| crystal | symmetry | case | method | remark | result |
|---|---|---|---|---|---|
| Pt$_8$AsTe$_7$ (11$\bar{2}$3) | R3m, No. 160 | - | ML-r2SCAN | - | adsorption energy of H by r2SCAN -0.18 eV |
| CuTi$_2$O$_2$(AsO$_4$)$_2$ (100) | P2$_1$/c, No. 14 | from the bulk band edges | ML-HSE06 | - | ionization energy 8.96 eV |
| Zn0.625Cd0.375Se/Zn0.4375Cd0.3125Mg0.25Se on Zn0.625Cd0.375Se(001) | - | - | ML-HSE06 + SOC | this method failed a lab check | hole barrier from the first layer into the second 0.20 eV |
| WB (110) (α-MoB type) covered by Al (001) | - | - | ML-r2SCAN+rVV10 | this method failed a lab check | work of separation 2.84 J/m² |
| CrBr$_3$ (2L) | - | - | ML-r2SCAN+rVV10 | this method failed a lab check | work of separation 0.202 J/m² |
| film of Mo$_2$B on CdSe (0001) | - | - | ML-r2SCAN | - | interface energy 1.48 J/m² |
| ZrTe | P6$_3$/mmc, No. 194 | - | ML-HSE06 | - | predicted band gap 0.00 eV |
| Ba$_2$TaN$_3$ | C2/c, No. 15 | - | ML-r2SCAN | without LO-TO splitting | highest zone-center phonon 914 cm⁻¹ |
| BaGd$_4$Si$_5$O$_{17}$ | P2$_1$/m, No. 11 | - | ML-r2SCAN | - | electronic permittivity 3.19 |
| Zr2Ag on GaP(001) | - | - | ML-r2SCAN with HSE06 band edges | this method failed a lab check | electron barrier 1.00 eV |
| Ca$_4$Sb$_2$O (001) on a ZrRu (110) substrate | - | - | ML-r2SCAN+rVV10 | this method failed a lab check | work of separation 1.69 J/m² |
| Ba$_3$BN$_3$ | P4/mmm, No. 123 | temperature: 300 | ML-r2SCAN | - | mean lattice thermal conductivity with one isotope of each element at 300 K by the Boltzmann equation in r2SCAN 2.14 W/(m K) |